## Bi3AlSe6 (Cmc21, no. 36)
ML-r²SCAN shifted to the HSE06 gap+SOC results
birefringence (λ = 589 nm): 0.30